# A fitted model's guesses

ML-G0W0 with spin-orbit coupling run on Sr2Te3 [P-1] finished: estimated bandgap = 1.70 eV
ML-DFT-HSE06 run on Y3InAs2Te2 [Pnma] finished: estimated bandgap = 0.00 eV
ML-G0W0 with spin-orbit coupling run on orthorhombic CdGaON [Pmc2₁] finished: estimated bandgap = 1.61 eV
ML-G0W0 with spin-orbit coupling run on tetragonal calcium indium sulfide CaIn₃S₄ [I422] finished: estimated bandgap = 1.56 eV